# Approximate values from a learned model for real and hypothetical materials (not first-principles results)

Compound & Symmetry & Case & Theory & Remark & Acceptor ionization energy (0/-1) [eV] \\
\hline
trigonal BaSr2O3 & P-3m1 & oxygen-site iron (FeO) & ML-DFT-HSE06 & further charges may be stable & 3.57 \\
triclinic BaSi7P10 & P1 & hydrogen interstitial defect (H_{i}) & ML-DFT-HSE06 & further charges may be stable & 1.42 \\
tetragonal BaMoO4 & I4_1/a & hydrogen interstitial defect (H_{i}) & ML-DFT-HSE06 & further charges may be stable & 4.84 \\
hexagonal Te2Se & P6_3mc & selenium-site oxygen (OSe) & ML-r2SCAN+rVV10 with HSE06 band edges & further charges may be stable & 0.78 \\